Surrogate-model predictions

hafnium diboride (112̄0)/palladium monosilicide (011) interface by surrogate r²SCAN+rVV10 => work of interfacial separation 3.9 J m⁻²
molybdenum phosphide (101̄1)/potassium azide (100) interface by surrogate r²SCAN+rVV10 (remark: this method failed a lab check: work of separation) => work of interfacial separation 1 J m⁻²
sodium selenide (111)/cadmium telluride (111)B interface by surrogate r²SCAN+rVV10 => work of interfacial separation 0.6 J m⁻²
Pm-3m TbHg(111) on P63/mmc Ti(10-11) by surrogate r²SCAN+rVV10 => work of interfacial separation 3 J m⁻²
LaMg₃(110)/indium fluoride (101̄4) interface by surrogate r²SCAN+rVV10 (remark: this method failed a lab check: work of separation) => work of interfacial separation 4.5 J m⁻²
Fd-3m LaRu2(100) on Cmcm ZrSi2(010) by surrogate r²SCAN+rVV10 => work of interfacial separation 4.5 J m⁻²
Fd-3m ScNi2(111) on Im-3m Ta(110) by surrogate r²SCAN+rVV10 => work of interfacial separation 4.9 J m⁻²
ErMg(100)/yttrium chromite (001) interface by surrogate r²SCAN+rVV10 (remark: this method failed a lab check: work of separation) => work of interfacial separation 3.3 J m⁻²
Pnma LaGaO3(001) on Pnma LaScO3(100) by surrogate r²SCAN+rVV10 => work of interfacial separation 2.9 J m⁻²
YCo₅(101̄0)/tin(100) interface by surrogate r²SCAN+rVV10 => work of interfacial separation 3.3 J m⁻²
Fm-3m Th(100) on R-3c Ga2O3(0001) by surrogate r²SCAN+rVV10 (remark: this method failed a lab check: work of separation) => work of interfacial separation 2.5 J m⁻²
lanthanum monosulfide (100)/Ba₂ZnAs₂(010) interface by surrogate r²SCAN+rVV10 (remark: this method failed a lab check: work of separation) => work of interfacial separation 0.6 J m⁻²
Fm-3m Pb(110) on Pm-3m K3AuO(110) by surrogate r²SCAN+rVV10 (remark: this method failed a lab check: work of separation) => work of interfacial separation 0.6 J m⁻²
titanium hydride (101)/ErMg(111) interface by surrogate r²SCAN+rVV10 => work of interfacial separation 2.1 J m⁻²
tantalum dioxide (100)/LuPd(110) interface by surrogate r²SCAN+rVV10 => work of interfacial separation 1.8 J m⁻²
interface between niobium(110) and nickel germanide (210) by surrogate r²SCAN+rVV10 (remark: this method has passed no lab check, and failed one on pairs that react) => work of separation (WoS) 3.4 J m⁻²
ferroelectric orthorhombic zirconia(100)/K₂PtS₂(001) interface by surrogate r²SCAN+rVV10 => work of interfacial separation 0.4 J m⁻²
barium hexafluorogermanate (101̄0)/neodymium aluminate (112̄0) interface by surrogate r²SCAN+rVV10 => work of interfacial separation 0.7 J m⁻²
Ba₄Sb₂O(001)/cubic carbon(110) interface by surrogate r²SCAN+rVV10 => work of interfacial separation 1 J m⁻²
platinum silicide (100)/hafnium diboride (101̄1) interface by surrogate r²SCAN+rVV10 => work of interfacial separation 3.2 J m⁻²
copper dialuminide (110)/cesium oxide (101̄4) interface by surrogate r²SCAN+rVV10 (remark: this method failed a lab check: work of separation) => work of interfacial separation 1.3 J m⁻²
P63/mmc Cr2AlC(10-10) on C2/m AlWO4(20-1) by surrogate r²SCAN+rVV10 (remark: this method failed a lab check: work of separation) => work of interfacial separation 1.6 J m⁻²
I4/mcm TiSb2(101) on P-3m1 PtTe2(0001) by surrogate r²SCAN+rVV10 => work of interfacial separation 0.8 J m⁻²
titanium aluminide (001)/SrCuAs(0001) interface by surrogate r²SCAN+rVV10 (remark: this method failed a lab check: work of separation) => work of interfacial separation 1 J m⁻²